Neural-network predictions for real and hypothetical materials (not calculations).

BiCO2Br (space group C2/m) was studied in ML-hybrid DFT (HSE06), where its αel equals 12.5 Å³ per formula unit.

Within ML-hybrid DFT (HSE06), Hf4Si8Sn3PtO28 (space group Cm) is found to have an estimated smallest same-k valence-to-conduction gap with SOC of 3.44 eV.

Co5Pd6Pt (space group Cmmm) was studied in ML-DFT (r2SCAN), where its atomization energy per atom equals 4.50 eV atom⁻¹.

YMnFe2 (space group P4/mmm) was studied in ML-DFT (r2SCAN), where its electrical resistivity times electron mean free path (ρ·λ) for transport along the best axis equals 11.1 ×10⁻¹⁶ Ω m².